KLaSiO4 in P21/c
functional: ML-r2SCAN
universal anisotropy index (5G_V/G_R + K_V/K_R − 6): 0.58

monoclinic Ca2AlY2 in C2/m, monoclinic
functional: ML-r2SCAN
universal anisotropy index (5G_V/G_R + K_V/K_R − 6): 0.83

Hf10Al9Cu6Pt5 in R3m
functional: ML-r2SCAN
universal anisotropy index (5G_V/G_R + K_V/K_R − 6): 0.106

Cu3Se8 in R-3
functional: ML-r2SCAN
universal anisotropy index (5G_V/G_R + K_V/K_R − 6): 0.67

tetragonal Ti5Re4Zn in P4/mmm, tetragonal
functional: ML-r2SCAN
universal anisotropy index (5G_V/G_R + K_V/K_R − 6): 0.251

trigonal Sc5Al15Si12N4 in P3m1, trigonal
functional: ML-r2SCAN
universal anisotropy index (5G_V/G_R + K_V/K_R − 6): 0.164

UNiGe in Pnma
functional: ML-r2SCAN
universal anisotropy index (5G_V/G_R + K_V/K_R − 6): 0.30

cubic NiRuZn2 in Fm-3m, cubic
functional: ML-r2SCAN
universal anisotropy index (5G_V/G_R + K_V/K_R − 6): 3.1

monoclinic Th2UGe6Rh6 in P2_1/m, monoclinic
functional: ML-r2SCAN
universal anisotropy index (5G_V/G_R + K_V/K_R − 6): 0.220

rhombohedral RuV2O5 in R-3m, rhombohedral
functional: ML-r²SCAN+U
universal anisotropy index (5G_V/G_R + K_V/K_R − 6): 0.52

tetragonal CaLa5Zn4 in P4/mmm, tetragonal
functional: ML-r2SCAN
universal anisotropy index (5G_V/G_R + K_V/K_R − 6): 0.62

Ba2CrF6 in Cmce
functional: ML-r²SCAN+U
universal anisotropy index (5G_V/G_R + K_V/K_R − 6): 0.53

tetragonal EuBi2Se4Br in P4/mmm, tetragonal
functional: ML-r2SCAN
universal anisotropy index (5G_V/G_R + K_V/K_R − 6): 1.40

monoclinic Y2FeAlGe2C in Cm, monoclinic
functional: ML-r2SCAN
universal anisotropy index (5G_V/G_R + K_V/K_R − 6): 0.47

monoclinic SrMn7O8 in P2_1, monoclinic
functional: ML-r²SCAN+U
universal anisotropy index (5G_V/G_R + K_V/K_R − 6): 0.35

triclinic Ca6Sn3Ge2Ir3S11 in P-1, triclinic
functional: ML-r2SCAN
universal anisotropy index (5G_V/G_R + K_V/K_R − 6): 0.69

tetragonal Ru2PdAg9 in P4/mmm, tetragonal
functional: ML-r2SCAN
universal anisotropy index (5G_V/G_R + K_V/K_R − 6): 1.66

monoclinic Co2AgSbTe2Se2O12 in P2_1/m, monoclinic
functional: ML-r²SCAN+U
universal anisotropy index (5G_V/G_R + K_V/K_R − 6): 1.48

orthorhombic Hf5PtMg4 in Pca2_1, orthorhombic
functional: ML-r2SCAN
universal anisotropy index (5G_V/G_R + K_V/K_R − 6): 1.27

tetragonal RuAuZn in P4/nmm, tetragonal
functional: ML-r2SCAN
universal anisotropy index (5G_V/G_R + K_V/K_R − 6): 1.15

tetragonal Cr6NaSe2 in I4mm, tetragonal
functional: ML-r2SCAN
universal anisotropy index (5G_V/G_R + K_V/K_R − 6): 0.49

triclinic Ca4Sn3AsS4 in P-1, triclinic
functional: ML-r2SCAN
universal anisotropy index (5G_V/G_R + K_V/K_R − 6): 0.78

monoclinic Zr3FeZn2Ga2Al in Cm, monoclinic
functional: ML-r2SCAN
universal anisotropy index (5G_V/G_R + K_V/K_R − 6): 0.38

Hf4MgNGa2 in P4/mmm
functional: ML-r2SCAN
universal anisotropy index (5G_V/G_R + K_V/K_R − 6): 1.32

HfTiRh4Al2 in P4/mmm
functional: ML-r2SCAN
universal anisotropy index (5G_V/G_R + K_V/K_R − 6): 3.7

tetragonal La5Al4Ga in P4/mmm, tetragonal
functional: ML-r2SCAN
universal anisotropy index (5G_V/G_R + K_V/K_R − 6): 2.9

monoclinic Y4SnAsTe2 in P2/m, monoclinic
functional: ML-r²SCAN+rVV10
universal anisotropy index (5G_V/G_R + K_V/K_R − 6): 0.93

triclinic Ba2CuSeO6 in P-1, triclinic
functional: ML-r2SCAN
universal anisotropy index (5G_V/G_R + K_V/K_R − 6): 1.72

triclinic Ca3Y2Ni7O13 in P1, triclinic
functional: ML-r²SCAN+U
universal anisotropy index (5G_V/G_R + K_V/K_R − 6): 0.212

trigonal Ta6PdV2 in P-3m1, trigonal
functional: ML-r2SCAN
universal anisotropy index (5G_V/G_R + K_V/K_R − 6): 0.103

monoclinic Nb10VBiSe8 in Pm, monoclinic
functional: ML-r2SCAN
universal anisotropy index (5G_V/G_R + K_V/K_R − 6): 0.88

triclinic Co4H12Cl14O2 in P-1, triclinic
functional: ML-r²SCAN+rVV10
universal anisotropy index (5G_V/G_R + K_V/K_R − 6): 1.45